Estimated by a model fitted to DFT

{"formula": "HfO2", "sg": "Pca21", "case": "Sc on Hf's site next to interstitial vanadium (V, which isn't a vacancy)", "xc": "estimated HSE06", "binding energy (positive if they attract) (Fermi level at mid-gap) [eV]": 0.71}
{"formula": "Si2N2O (disilicon dinitride oxide)", "sg": "Cmc2_1, No. 36", "case": "N_O-Ga_Si pair", "xc": "ML-HSE06", "binding energy (positive if they attract) (Ga_Si(-1) + N_O(0) → Ga_Si–N_O(-1)) [eV]": 0.04}
{"formula": "ZnO (zinc oxide)", "case": "V_Zn-O_Zn pair", "xc": "ML-HSE06", "binding energy (positive if they attract) (O_Zn(+1) + v_Zn(-1) → O_Zn–v_Zn(0)) [eV]": 2.3}
{"formula": "4H-silicon carbide", "case": "Sb_C-P_Si pair", "xc": "ML-predicted HSE06", "binding energy (positive if they attract) (Fermi level at mid-gap) [eV]": -0.27}
{"formula": "AlN (aluminum nitride)", "case": "Ta_Al-Sn_Al pair", "xc": "surrogate HSE06", "binding energy (positive if they attract) (Fermi level at the valence band's top) [eV]": -1.05}
{"formula": "baddeleyite (zirconia)", "case": "Ta_Zr-Sr_Zr pair", "xc": "ML-estimated HSE06", "binding energy (positive if they attract) (Fermi level at mid-gap) [eV]": 0.51}
{"formula": "bixbyite indium oxide", "case": "Ni_In-Na_In pair", "xc": "surrogate HSE06", "binding energy (positive if they attract) (Na_In(-2) + Ni_In(-1) → Na_In–Ni_In(-3)) [eV]": -0.58}
{"formula": "hexagonal boron nitride", "case": "V_B-Ca_B pair", "xc": "ML-predicted HSE06", "binding energy (positive if they attract) (between neutral defects) [eV]": 4.59}
{"formula": "alpha-alumina", "case": "V_Al-Mn_Al pair", "xc": "ML-HSE06", "binding energy (positive if they attract) (Mn_Al(+1) + v_Al(-3) → Mn_Al–v_Al(-2)) [eV]": 1.85}
{"formula": "alpha-tin monoxide", "case": "V_O-As_O pair", "xc": "ML-HSE06", "binding energy (positive if they attract) (As_O(-1) + v_O(+2) → As_O–v_O(+1)) [eV]": 0.97}
{"formula": "rutile tin dioxide", "case": "Si_Sn-Ca_Sn pair", "xc": "estimated HSE06", "binding energy (positive if they attract) (Ca_Sn(+1) + Si_Sn(+1) → Ca_Sn–Si_Sn(+2)) [eV]": 0.96}
{"formula": "monoclinic gallium oxide", "case": "Fe_i-Al_Ga pair", "xc": "estimated HSE06", "binding energy (positive if they attract) (Al_Ga(0) + Fe_i(+2) → Al_Ga–Fe_i(+2)) [eV]": 0}
{"formula": "Si (silicon)", "case": "Be_i-Pd_Si pair", "xc": "ML-HSE06", "binding energy (positive if they attract) (between neutral defects) [eV]": 1.17}
{"formula": "C (carbon)", "sg": "Fd-3m, No. 227", "case": "Cu_i-S_C pair", "xc": "ML-estimated HSE06", "binding energy (positive if they attract) (Fermi level at the conduction band's bottom) [eV]": 2.47}
{"formula": "InGaZnO4 (IGZO)", "sg": "P2/m, No. 10", "case": "O_i-In_O pair, an ordered alloy", "xc": "ML-estimated HSE06", "binding energy (positive if they attract) (between neutral defects) [eV]": 2.03}
{"formula": "ZnTe (zinc telluride)", "case": "Y_Zn-W_Zn pair", "xc": "ML-HSE06", "binding energy (positive if they attract) (W_Zn(+1) + Y_Zn(+1) → W_Zn–Y_Zn(+2)) [eV]": -0.09}
{"formula": "HfSiO4 (hafnium silicate)", "sg": "I4_1/amd, No. 141", "case": "Sn_Si-Na_Si pair", "xc": "ML-predicted HSE06", "binding energy (positive if they attract) (Na_Si(-1) + Sn_Si(0) → Na_Si–Sn_Si(-1)) [eV]": 0.34}
{"formula": "InP (indium phosphide)", "case": "interstitial vanadium paired with interstitial copper", "xc": "ML-predicted HSE06", "binding energy (positive if they attract) (Cu_i(+1) + vanadium_i(0) + e⁻ → Cu_i–vanadium_i(0)) [eV]": 0.41}
{"formula": "GaAs (gallium arsenide)", "case": "In_Ga-As_Ga pair", "xc": "surrogate HSE06", "binding energy (positive if they attract) (Fermi level at the conduction band's bottom) [eV]": 0.08}
{"formula": "GaP (gallium phosphide)", "case": "V_P-C_Ga pair", "xc": "estimated HSE06", "binding energy (positive if they attract) (C_Ga(+1) + v_P(0) → C_Ga–v_P(+1)) [eV]": 1.37}
{"formula": "low quartz (silica)", "case": "F_i-Nb_Si pair", "xc": "estimated HSE06", "binding energy (positive if they attract) (Nb_Si(-1) + F_i(-1) → Nb_Si–F_i(-2)) [eV]": -0.03}
{"formula": "wurtzite GaN", "sg": "P63mc", "case": "Cd on Ga's site next to interstitial Co", "xc": "ML-estimated HSE06", "binding energy (positive if they attract) (Cd_Ga(-1) + Co_i(+2) → Cd_Ga–Co_i(+1)) [eV]": 1.3}
{"formula": "wurtzite BeO", "sg": "P63mc", "case": "P on O's site next to Re on Be's site", "xc": "ML-estimated HSE06", "binding energy (positive if they attract) (P_O(0) + Re_Be(+2) → P_O–Re_Be(+2)) [eV]": 3.01}
{"formula": "ordered Hf0.5Zr0.5O2", "sg": "Pc, No. 7", "case": "N_i-V_Hf pair, an ordered alloy", "xc": "estimated HSE06", "binding energy (positive if they attract) (between neutral defects) [eV]": 5.08}
{"formula": "2H-MoS2", "sg": "P63/mmc", "case": "Sr on Mo's site next to interstitial O", "xc": "ML-HSE06", "binding energy (positive if they attract) (Sr_Mo(-2) + O_i(0) → Sr_Mo–O_i(-2)) [eV]": 0.27}
{"formula": "rutile germanium dioxide", "case": "Zn_Ge-F_O pair", "xc": "estimated HSE06", "binding energy (positive if they attract) (F_O(+1) + Zn_Ge(-1) → F_O–Zn_Ge(0)) [eV]": 1.12}
{"formula": "Ge (germanium)", "case": "substitutional vanadium dopant paired with a substitutional nitrogen dopant", "xc": "surrogate HSE06", "binding energy (positive if they attract) (N_Ge(0) + vanadium_Ge(-1) → N_Ge–vanadium_Ge(-1)) [eV]": 1.22}
{"formula": "beta-silicon nitride", "case": "Zn_Si-C_N pair", "xc": "ML-estimated HSE06", "binding energy (positive if they attract) (Fermi level at the conduction band's bottom) [eV]": -1.77}